Estimated by a model fitted to DFT

With estimated r²SCAN+rVV10, we obtain for hexagonal Ta2GaC (0001)/rhombohedral Ca2PI (0001) (remark: this method failed a lab check: work of separation) a work of separation of 0.64 J/m². With estimated r²SCAN+rVV10, we obtain for R-3m LaSb5O12(10-14) on Cmc21 K2Se3(100) a work of separation of 0.91 J/m². With estimated r²SCAN+rVV10, we obtain for orthorhombic Mg2PN3 (100)/rhombohedral MgB9N (0001) a work of separation of 1.44 J/m². With estimated r²SCAN+rVV10, we obtain for Pa-3 CoS2(100) on Fm-3m Cu(100) a work of separation of 1.93 J/m². Calculations on cubic Co2MnAl (100)/cubic silicon (100) with estimated r²SCAN+rVV10 (remark: this method failed a lab check: work of separation) yield a work of separation of 4.34 J/m². Calculations on tetragonal Zr3Te (100)/tetragonal Hf3Ge (100) with estimated r²SCAN+rVV10 yield a work of separation of 3.46 J/m². Calculations on tetragonal Ta3B2 (100)/tetragonal scandium vanadate (110) with estimated r²SCAN+rVV10 (remark: this method failed a lab check: work of separation) yield a work of separation of 2.11 J/m². With estimated r²SCAN+rVV10, we obtain for hexagonal tantalum digermanide (10-10)/orthorhombic dicalcium silicate (110) (remark: this method failed a lab check: work of separation) a work of separation of 1.13 J/m². With estimated r²SCAN+rVV10, we obtain for monoclinic Pt5Se4 (001)/hexagonal Ru7B3 (11-20) a work of separation of 2.68 J/m². With estimated r²SCAN+rVV10, we obtain for tetragonal Cu2ZnSiTe4 (103)/tetragonal silver gallium selenide (103) a work of separation of 0.86 J/m². With estimated r²SCAN+rVV10, we obtain for orthorhombic Ta5B6 (111)/hexagonal dysprosium (10-10) a work of separation of 3.55 J/m². Calculations on Fm-3m PtIn2(110) on Fm-3m TaN(100) with estimated r²SCAN+rVV10 yield a work of separation of 1.66 J/m².